{"compound": "P-3m1 TiSe2(0001) on Pnma SnSe(100), fit 2", "method": "ML-r2SCAN+rVV10", "shortest distance across [Å]": 3.30}
{"compound": "cubic ScPd3 (100) grown on tetragonal CuInSe2 (110)", "method": "ML-r2SCAN+rVV10", "shortest distance across [Å]": 2.47}
{"compound": "hexagonal SrCuAs (0001) grown on hexagonal LaCu2 (0001)", "method": "ML-r2SCAN+rVV10", "shortest distance across [Å]": 2.63}
{"compound": "orthorhombic CrSBr (001) grown on tetragonal LaOCl (001)", "method": "ML-r2SCAN+rVV10", "shortest distance across [Å]": 3.56}
{"compound": "Cmce Ba2PdF6(100) on I4/mmm SnF4(001), fit 2", "method": "ML-r2SCAN+rVV10", "shortest distance across [Å]": 2.43}
{"compound": "Cmcm HfSi2(010) on Pm-3m ZrRu(111)", "method": "ML-r2SCAN+rVV10", "shortest distance across [Å]": 2.39}
{"compound": "cubic CsF (100) grown on cubic BaS (100)", "method": "ML-r2SCAN+rVV10", "shortest distance across [Å]": 2.76}
{"compound": "P21212 Pd7Se4(010) on Cmc21 Rb2S3(110), fit 2", "method": "ML-r2SCAN+rVV10", "shortest distance across [Å]": 2.27}
{"compound": "cubic ZnSe (110) grown on monoclinic TaON (100)", "method": "ML-r2SCAN+rVV10", "shortest distance across [Å]": 2.01}
{"compound": "rocksaline MgMoN2 (10-12) grown on rhombohedral CaTiO3 (11-20)", "method": "ML-r2SCAN+rVV10", "shortest distance across [Å]": 1.93}
{"compound": "orthorhombic SrSnO3 (010) grown on trigonal Pr2O3 (0001)", "method": "ML-r2SCAN+rVV10", "shortest distance across [Å]": 2.02}
{"compound": "I-42m V3S(110) on P4/nmm LaSF(001)", "method": "ML-r2SCAN+rVV10", "shortest distance across [Å]": 2.39}
{"compound": "cubic InAs (110) grown on cubic MgS (100)", "method": "ML-r2SCAN+rVV10", "shortest distance across [Å]": 2.80}
{"compound": "cubic TiC (100) grown on orthorhombic PtGeSe (010)", "method": "ML-r2SCAN+rVV10", "shortest distance across [Å]": 2.37}
{"compound": "tetragonal Zr2Si (001) grown on orthorhombic BaTiO3 (100)", "method": "ML-r2SCAN+rVV10", "shortest distance across [Å]": 2.18}
{"compound": "tetragonal PtS (101) grown on fcc Cu (110), lattice match 3", "method": "ML-r2SCAN+rVV10", "shortest distance across [Å]": 2.21}
{"compound": "tetragonal MnPd (001) grown on orthorhombic BaB2Se6 (001)", "method": "ML-r2SCAN+rVV10", "shortest distance across [Å]": 2.44}
{"compound": "CrB-type NiB (110) grown on cubic Si (110)", "method": "ML-r2SCAN+rVV10", "shortest distance across [Å]": 2.08}
{"compound": "Pm-3m TlBr(110) on P-3m1 HfS2(0001)", "method": "ML-r2SCAN+rVV10", "shortest distance across [Å]": 3.42}
{"compound": "Fm-3m SrF2(111) on P63/mmc Re(0001)", "method": "ML-r2SCAN+rVV10", "shortest distance across [Å]": 2.20}
{"compound": "CsCl-type PrCd (100) grown on cubic LaAlO3 (110), lattice match 2", "method": "ML-r2SCAN+rVV10", "shortest distance across [Å]": 2.37}
{"compound": "tetragonal PdSe (001) grown on α-Pt2Si (112)", "method": "ML-r2SCAN+rVV10", "shortest distance across [Å]": 2.39}
{"compound": "tetragonal TiSb2 (101) grown on monoclinic Y2SiO5 (10-1)", "method": "ML-r2SCAN+rVV10", "shortest distance across [Å]": 1.96}
{"compound": "brownmillerite-type Ca2Al2O5 (010) grown on rhombohedral CdCN2 (11-20)", "method": "ML-r2SCAN+rVV10", "shortest distance across [Å]": 1.98}
{"compound": "P63/mmc GaSe(0001) on Fm-3m Rb2PtCl6(111)", "method": "ML-r2SCAN+rVV10", "shortest distance across [Å]": 3.57}
{"compound": "P63/mmc Hf3Al3C5(0001) on P213 CoSi(100)", "method": "ML-r2SCAN+rVV10", "shortest distance across [Å]": 2.23}
{"compound": "cubic HfN (100) grown on PbFCl-type NdSF (001)", "method": "ML-r2SCAN+rVV10", "shortest distance across [Å]": 2.68}
{"compound": "P-421c Pd4Se(110) on P4/mmm MnIr(110)", "method": "ML-r2SCAN+rVV10", "shortest distance across [Å]": 2.53}
{"compound": "F-43m CdS(110) on Im-3m W(110), fit 2", "method": "ML-r2SCAN+rVV10", "shortest distance across [Å]": 2.44}
{"compound": "monoclinic Y2SiO5 (11-1) grown on orthorhombic Ca3VN3 (001)", "method": "ML-r2SCAN+rVV10", "shortest distance across [Å]": 2.16}
{"compound": "P63/mmc Sm(0001) on Fd-3m PrPt2(110)", "method": "ML-r2SCAN+rVV10", "shortest distance across [Å]": 2.70}
{"compound": "tetragonal Nb3B2 (110) grown on double perovskite Ca3WO6 (001)", "method": "ML-r2SCAN+rVV10", "shortest distance across [Å]": 1.97}